Estimates for ideal, clean interfaces

| Formula | Functional | Remark | Result |
|---|---|---|---|
| CoSn₂(100) with a NbPd₃(112) overlayer | estimated r²SCAN+rVV10 | - | ideal work of separation (W_sep) 2.4 J m⁻² |
| tetragonal ZrO₂(100) with a Rb₂S₃(010) overlayer | estimated r²SCAN+rVV10 | - | ideal work of separation (W_sep) 0.68 J m⁻² |
| film of CuPd(110) on B-terminated HfB₂(0001) | estimated r²SCAN+rVV10 | this method has passed no lab check, and failed one on pairs that react | separation work 4.11 J m⁻² |
| CsBr(110) with a FeRh(110) overlayer | estimated r²SCAN+rVV10 | this method failed a lab check: work of separation | ideal work of separation (W_sep) 0.65 J m⁻² |
| Ag₂BaGeS₄(001) with a V₃S(110) overlayer | estimated r²SCAN+rVV10 | this method failed a lab check: work of separation | ideal work of separation (W_sep) 1.45 J m⁻² |
| PaAs₂(001) with a BaNbO₃(100) overlayer | estimated r²SCAN+rVV10 | - | ideal work of separation (W_sep) 1.81 J m⁻² |
| MgAg(100) with a HoRh(110) overlayer | estimated r²SCAN+rVV10 | - | ideal work of separation (W_sep) 2.13 J m⁻² |
| Zr₂Ni(110) with a V₃Ge(110) overlayer | estimated r²SCAN+rVV10 | - | ideal work of separation (W_sep) 4.02 J m⁻² |
| tetragonal BaTiO₃(100) with an Al(111) overlayer | estimated r²SCAN+rVV10 | this method failed a lab check: work of separation | ideal work of separation (W_sep) 1.39 J m⁻² |
| Pmmn Cu3Al(021) on F-43m SiGe(110) | estimated r²SCAN+rVV10 | this method failed a lab check: work of separation | ideal work of separation (W_sep) 2.2 J m⁻² |
| Rh₂P(110) with a ThN(100) overlayer | estimated r²SCAN+rVV10 | - | ideal work of separation (W_sep) 2.81 J m⁻² |
| ErMg(100) with a NiSb(101̄0) overlayer | estimated r²SCAN+rVV10 | - | ideal work of separation (W_sep) 2.91 J m⁻² |
| MgSe(100) with a BiTi₈O₇(010) overlayer | estimated r²SCAN+rVV10 | this method failed a lab check: work of separation | ideal work of separation (W_sep) 0.77 J m⁻² |
| P-3m1 TiS2(0001) on P63mc AlN(0001)A | estimated r²SCAN+rVV10 | - | ideal work of separation (W_sep) 1.62 J m⁻² |
| Pr₂O₂Se(0001) with a Cs₂S₃(110) overlayer | estimated r²SCAN+rVV10 | - | ideal work of separation (W_sep) 0.34 J m⁻² |
| Ho(0001) with an YbIn(110) overlayer | estimated r²SCAN+rVV10 | - | ideal work of separation (W_sep) 2.15 J m⁻² |